Rough figures, taken from calculations and perturbed at random

Task: estimate the approximate HSE06 result for the La_Ca–F_i complex in cubic calcium fluoride.
Answer: transition level above valence band (+1/0) 1.25 eV